Surrogate-model predictions

crystal & symmetry & case & method & remark & result \\
\hline
monoclinic HfO2 & - & Sn on Hf's site next to interstitial H & surrogate HSE06 & shallow levels aren't counted & transition level above valence band (+1/-1) 3.9 eV \\
ZB InP & - & nearest-neighbor pair of a fluorine atom at an interstitial site and boron at an indium site & ML-HSE06 & shallow levels aren't counted & transition level above valence band (0/-1) 0.55 eV \\
MgO & Fm-3m & first-neighbour pair formed by the Mg vacancy and a single Sr atom replacing Mg & ML-estimated HSE06 & shallow levels aren't counted & position of the +1/0 level above the VBM 0.45 eV \\
α-quartz SiO2 & - & B occupying one Si site adjacent to the V_Si defect & surrogate HSE06 & shallow levels aren't counted & transition level above valence band (-2/-3) 5.16 eV \\